Estimates for ideal, clean interfaces

Task: estimate the estimated r²SCAN+rVV10 result for P4/mbm Nb3B2(110) with a P42/mnm IrO2(100) overlayer.
Answer: interface separation energy 5.69 J/m^2

Q: What does estimated r²SCAN+rVV10 give for the Fe(110)–La2SiO5(−101) interface (remark: this method failed a lab check: a work of adhesion's change between two substrates)?
A: The work of interfacial separation per unit area is 1.34 J/m^2.

Task: estimate the estimated r²SCAN+rVV10 result for Fm-3m Ag(110) with a Fm-3m Cu(110) overlayer.
Answer: interface separation energy 2.36 J/m^2

Q: What does estimated r²SCAN+rVV10 give for I4/mcm Fe2B(101) on P-6m2 NbN(10-11)?
A: The interface separation energy is 3.94 J/m^2.

Task: estimate the estimated r²SCAN+rVV10 result for Fd-3m Bi2Sn2O7(110) with a F-43m AlSb(110) overlayer.
Answer: interface separation energy 0.84 J/m^2

Task: estimate the estimated r²SCAN+rVV10 result for Pm-3m FeNi3(111) with a Pm-3m TiTc(100) overlayer.
Answer: interface separation energy 4.67 J/m^2

Q: What does estimated r²SCAN+rVV10 give for F-43m AlSb(110) with a P6/mmm HfB2(10-11) overlayer (remark: this method failed a lab check: work of separation)?
A: The interface separation energy is 1.77 J/m^2.

Q: What does estimated r²SCAN+rVV10 give for R-3m Bi(01-12) on I41/amd Sn(100)?
A: The interface separation energy is 0.79 J/m^2.

Task: estimate the estimated r²SCAN+rVV10 result for Fm-3m PtIn2(110) with a Fm-3m Cu(111) overlayer.
Answer: interface separation energy 2.48 J/m^2

Q: What does estimated r²SCAN+rVV10 give for P43212 Cu2S(101) with a Fm-3m NdS(100) overlayer (remark: this method failed a lab check: work of separation)?
A: The interface separation energy is 1.23 J/m^2.

Q: What does estimated r²SCAN+rVV10 give for R-3c GaF3(0001) with a Pm-3m ZrRh3(111) overlayer (remark: this method failed a lab check: work of separation)?
A: The interface separation energy is 2.17 J/m^2.

Task: estimate the estimated r²SCAN+rVV10 result for P42/mnm MgF2(101) with a P63mc BeO(0001)A overlayer.
Answer: interface separation energy 1.27 J/m^2

Q: What does estimated r²SCAN+rVV10 give for the V(110)–Ta2Si(101) interface (remark: this method has passed no lab check, and failed one on pairs that react)?
A: The work of interfacial separation per unit area is 4.92 J/m^2.

Task: estimate the estimated r²SCAN+rVV10 result for P6222 NbGe2(10-10) with a P63/mcm Hf5Al3N(10-10) overlayer.
Answer: interface separation energy 2.92 J/m^2

Q: What does estimated r²SCAN+rVV10 give for I41/amd Sn(110) with a Cmcm Pd3S(001) overlayer?
A: The interface separation energy is 2.64 J/m^2.

Task: estimate the estimated r²SCAN+rVV10 result for the Cu(001)–TiAl-terminated Ti3AlN(111) interface (remark: this method has passed no lab check, and failed one on pairs that react).
Answer: work of interfacial separation per unit area 3.95 J/m^2

Task: estimate the estimated r²SCAN+rVV10 result for I4/mmm NbPd3(101) with a Fd-3m LiGa(110) overlayer.
Answer: interface separation energy 3.03 J/m^2

Q: What does estimated r²SCAN+rVV10 give for Fm-3m LiH(100) with a P63/mmc VP(10-10) overlayer (remark: this method failed a lab check: work of separation)?
A: The interface separation energy is 0.38 J/m^2.